Values estimated by a neural network for real and hypothetical materials (not first-principles results):

## B3Cu20Mn6Sr2 (space group P-3m1)
ML-DFT-PBEsol results
net spin moment: 0.000 μ_B/atom

## BaFMgSb (space group P-1), (112) face, from the bulk band edges
ML-DFT (r2SCAN) results
electron affinity: 2.36 eV

## HgPbS2 (space group Cmcm)
ML-r2SCAN shifted to the HSE06 gap results
α_dir(589 nm): 1.1 per μm

## O11Sn2TiV3 (space group P-1)
ML-r2SCAN+U results
Young's modulus of elasticity: 244 GPa

## CrN3Ti2 (space group P-1)
ML-DFT (r2SCAN) results
phonon free energy Fph(298 K): 55 meV/atom

## CsO6SbTi2 (space group P-1)
ML-r2SCAN shifted to the HSE06 gap results
photon energy at which the direct absorption coefficient reaches 1 μm⁻¹: 4.21 eV

## Ru6Zn2C (space group P4/mmm)
ML-DFT (r2SCAN) results
lowest volume plasmon energy Ep: 17.2 eV

## La2Pt3Ga4Al (space group P-4m2)
ML-DFT (r2SCAN) results
SOC-corrected cohesive energy: 4.77 eV atom⁻¹